However they are worded, all statements below give machine-learned estimates of the named method's results, not calculations or measurements. Some random noise has been added.

Surrogate hybrid DFT (HSE06) | the Ag_i defect bound to a monovacancy with four Al substituted in its first shell in germanium | incremental binding energy (separate cluster and interstitial minus the combined complex, all neutral) | about 2.79 eV
Question: For a complex of a lanthanum dopant on a germanium site and a sodium dopant on a silicon site (LaGe–NaSi) in zinc-blende SiGe (F-43m, compositionally ordered alloy), what is the Eb for neutral defects (positive means attraction) in surrogate hybrid DFT (HSE06)? Answer: 3.1 eV.
At the surrogate hybrid DFT (HSE06) level, the total binding energy (energy released on assembling the neutral cluster from isolated neutral defects) for a dopant-vacancy complex of composition SnAl2V in diamond-cubic germanium (Fd3̄m, cubic) is 1.66 eV.
Result for Cd on Ge's site next to interstitial Pt in zinc-blende SiGe (F-43m, an ordered alloy), surrogate hybrid DFT (HSE06) level, pair binding energy for neutral defects (positive means attraction): 2.1 eV.
Surrogate hybrid DFT (HSE06) puts the interstitial detachment energy (cost of moving the added interstitial far from the cluster, all species neutral) for diamond cubic silicon containing Nb at an interstitial site attached to the vacancy-centred In2V cluster at about 1.60 eV.
Using surrogate hybrid DFT (HSE06), we find that the association energy for neutral pair from neutral constituents (energy cost of separating the pair) for the Zn-Ca pair (Zn<sub>i</sub>–Ca<sub>Si</sub>) in zinc-blende Si<sub>0.5</sub>Ge<sub>0.5</sub> (alloy in an ordered configuration) is about 2.4 eV.
Based on surrogate hybrid DFT (HSE06), the association energy (neutral pair from neutral constituents, positive means attraction) for F on Si's site next to Se on Si's site in diamond cubic Si (Fd-3m) is estimated at about 2.21 eV.
For a system consisting of the C–O complex (CGe–OGe) in α-Ge, the surrogate hybrid DFT (HSE06) binding energy (positive if they attract) (between neutral defects) is about 0.4 eV.
We report the surrogate hybrid DFT (HSE06) pairing energy (neutral pair from neutral constituents, positive = bound) for the vanadium interstitial complexed with substitutional zinc in diamond cubic Si (Fd-3m, No. 227) as 2.02 eV.
The predicted E_bind (neutral defects, positive = bound) for Re on Si's site next to Zr on Si's site in zinc-blende SiGe (F-43m, an ordered alloy), using surrogate hybrid DFT (HSE06), is 0.9 eV.
For Au in an interstitial position adjacent to Pt in an interstitial position (Au_i–Pt_i) in α-germanium, surrogate hybrid DFT (HSE06) gives the E_bind for neutral pair from neutral constituents (energy released on pairing) as 1.3 eV.
For reference, the surrogate hybrid DFT (HSE06) overall cluster binding energy (all species neutral, positive when more stable than the fully separated parts) for a single SSn3V defect in Si is 4.9 eV.
For a cadmium–cobalt defect pair (Cd_Si–Coᵢ) in silicon (Si), we find the surrogate hybrid DFT (HSE06) binding energy of the complex (positive means attraction) for neutral defects to be 1.6 eV.
Our surrogate hybrid DFT (HSE06) estimate of the interstitial binding energy (relative to the existing neutral cluster and a distant neutral interstitial, positive if bound) for N at an interstitial site trapped by the vacancy-dopant cluster AlV in diamond cubic silicon (Fd-3m, #227) is about 4.3 eV.
Method: surrogate hybrid DFT (HSE06); property: association energy for neutral defects (isolated defects minus complex); structure: a sulfur interstitial defect neighboring a gold interstitial defect in zinc-blende Si0.5Ge0.5 (F-43m, compositionally ordered alloy); value: 0.7 eV.
The entry for the complex formed when an interstitial C atom joins a monovacancy with three Be substituted in its first shell in diamond-cubic Ge (Fd-3m) records the surrogate hybrid DFT (HSE06) interstitial detachment energy (cost of moving the added interstitial far from the cluster, all species neutral) as 4.2 eV.
Going by surrogate hybrid DFT (HSE06), the binding energy (positive if they attract) (between neutral defects) for N on Si's site next to interstitial Ag in zinc-blende SiGe (F-43m, an ordered alloy) should be about 1.1 eV.
